rhombohedral calcium platinum oxide (Ca2Pt3O8) [R-3m], Cl atom occupying an O lattice site | ML-DD-RSH-CAM (remark: further charges may be stable) | (0/+1) donor level below the conduction band 1.82 eV
rhombohedral cobalt scandium oxide (CoSc3O6) [R3] | ML-r²SCAN+U | largest thickness-shear coupling k² 1.2 %